Neural-network predictions (not simulated directly):

- amorphous Hf0.51Ba0.35Y0.14O1.58: ML-r2SCAN+rVV10 (remark: a learned potential made the glass) E-modulus 79 GPa